Surrogate-model predictions for real and hypothetical materials

formula  functional  interface energy E_int [J/m²]
YIr₂/silicon(111) stack, with segregated F  ML-DFT (r2SCAN)  -1.39
erbium monosilicide/Ga₂AsP(001) stack  ML-DFT (r2SCAN)  -0.45
europium disilicide/silicon(100) stack  ML-DFT (r2SCAN)  1.17
dimolybdenum boride/O-terminated diamond(111) stack  ML-DFT (r2SCAN)  -3.05
zirconium monosilicide/AlGaN₂(0001̄) stack  ML-DFT (r2SCAN)  0.64
TiPdGe on ZnS(001)  ML-DFT (r2SCAN)  0.54
Ni₂In₃/aluminum phosphide (001) stack  ML-DFT (r2SCAN)  1.11
TiIr on 3C-SiC(001)  ML-DFT (r2SCAN)  1.16
HfZn2 on H-terminated diamond(110)  ML-DFT (r2SCAN)  0.60
HfIr₃/Cd₂SeTe(110) stack  ML-DFT (r2SCAN)  1.09
ScPt/cadmium telluride (001) stack  ML-DFT (r2SCAN)  0.29
ruthenium diboride/AlGaAs₂(001) stack  ML-DFT (r2SCAN)  1.58
yttrium monotelluride/gallium nitride (101̄0) stack  ML-DFT (r2SCAN)  0.06
ScNi₂/4H-SiC(0001̄) stack  ML-DFT (r2SCAN)  1.10
Rh₂Ge/silicon(111) stack  ML-DFT (r2SCAN)  -0.66
LaRh₃/6H-SiC(0001) stack  ML-DFT (r2SCAN)  0.62